Machine-learning estimates, not calculations

Crystal & Space group & Case & Theory & Result \\
\hline
Ga2O3 & - & Bi on interstitial sites in charge state +5, β-phase & estimated r2SCAN & migration barrier 1.84 eV \\
ZnSe & - & diffusing Ru interstitials with charge +4, zinc-blende & ML-r2SCAN & migration enthalpy 1.32 eV \\
TiSi2 & Fddd & H_Si–V_Si pair, C54 & ML-r2SCAN & migration enthalpy 0.92 eV \\
Y2O3 & Ia-3 & Cl migration by the interstitial mechanism, bixbyite, charge +1 & ML-estimated r2SCAN & migration barrier 1.58 eV \\
HfZrO4 & - & -1 state of mobile interstitial N, ordered ferroelectric & surrogate r2SCAN & hopping barrier for long-range diffusion 0.92 eV \\
Ni & Fm-3m & C substituting Ni and migrating via a Ni vacancy, fcc & estimated r2SCAN & activation energy for migration 1.23 eV \\
zinc-blende GaAs & - & P on As moving with a neighbouring V_As, q = -2 & ML-estimated HSE06 & rate-limiting migration barrier 2.55 eV \\
Al2O3 & C2/m & Re_Al + V_Al complex carrying total charge +1, θ-phase & surrogate HSE06 & kinetic barrier to long-range diffusion 3.33 eV \\
BeO & - & As_O bound to a nearest-neighbour O vacancy in charge state -1, wurtzite & ML-estimated r2SCAN & migration barrier 4.83 eV \\
SiC & - & interstitial Mg in charge state +2, 3C & estimated HSE06 & rate-limiting migration barrier 2.44 eV \\
monoclinic ZrO2 & - & C interstitial, q = +2 & ML-r2SCAN & migration barrier 1.41 eV \\
ZrSiO4 & I41/amd & Cu migration by the interstitial mechanism, zircon-type, charge 0 & ML-r2SCAN & migration barrier 0.17 eV \\
C & Fd-3m & vacancy-mediated oxygen diffusion, diamond-cubic, on C's site, paired with a vacancy of C, charge 0 & ML-HSE06 & migration enthalpy 6.7 eV \\
Y3Al5O12 & Ia-3d & migration of interstitial arsenic, garnet, charge +1 & ML-r2SCAN & long-range migration barrier 0.79 eV \\
MoS2 & - & mobile interstitial Y carrying total charge +3, bulk 2H & surrogate r2SCAN & kinetic barrier to long-range diffusion 1.46 eV \\
GaN & - & Mn_Ga bound to a nearest-neighbour Ga vacancy in charge state -2, wurtzite & ML-predicted HSE06 & rate-limiting migration barrier 2.42 eV \\
In2O3 & Ia-3 & diffusing Mo interstitials [+4], bixbyite & surrogate r2SCAN & rate-limiting migration barrier 1.61 eV \\
orthorhombic NiSi & - & Cd on the Si site paired with a Si vacancy & ML-r2SCAN & hopping barrier for long-range diffusion 1.87 eV \\
GaSb & - & C on Ga moving with a neighbouring V_Ga in charge state 0, zinc-blende & estimated HSE06 & migration barrier 2.36 eV \\
zinc-blende CdTe & - & Te-site C with an adjacent Te vacancy with charge 0 & ML-predicted r2SCAN & activation energy for migration 1.65 eV \\
CaF2 & - & diffusing Co interstitials in charge state +3, fluorite-type & estimated r2SCAN & migration barrier 2.62 eV \\
AlAs & - & +1 state of Ga in interstitial configuration, zinc-blende & ML-predicted r2SCAN & kinetic barrier to long-range diffusion 1.21 eV \\
orthorhombic YF3 & - & Sn_int [0] & ML-predicted r2SCAN & migration enthalpy 0.74 eV \\
In0.5Ga0.5As, with In and Ga in alternate (001) planes (the real alloy is mostly random) & - & B atom at an interstitial site, q = +3 & estimated r2SCAN & migration barrier 1.2 eV \\
Si2N2O & Cmc21 & Fe interstitial in charge state +1, orthorhombic & ML-r2SCAN & rate-limiting migration barrier 0.48 eV \\
TiO2 & I41/amd & interstitial As diffusion, anatase, charge -1 & estimated r2SCAN & kinetic barrier to long-range diffusion 1.09 eV \\
BN & - & interstitial Cr atoms carrying total charge +3, zinc-blende & ML-predicted r2SCAN & migration enthalpy 2.57 eV \\
ZnTe & F-43m & interstitial As atoms [-1], zinc-blende & ML-r2SCAN & migration barrier 0.6 eV \\